rhombohedral SnOsF6 in R-3
functional: ML-DFT-r2SCAN
hole mass: 8 m_e

tetragonal cesium tetrachloroplatinate(II) in P4/mmm
functional: ML-r2SCAN+rVV10
hole mass: 10 m_e

orthorhombic Mg2HgTe2Se in Cmc2_1
functional: ML-r2SCAN+rVV10
hole mass: 1.0 m_e

LiBe2NbO4 in R-3m
functional: ML-DFT-r2SCAN
hole mass: 1.0 m_e